Estimates from a network trained on simulations

When a vacancy on the Ge sublattice in orthorhombic GeO₈Pt₃ (Immm) is calculated with ML-r2SCAN with HSE06 band edges (remark: further charges may be stable), the ε(0/+) − Ev is 0.35 eV.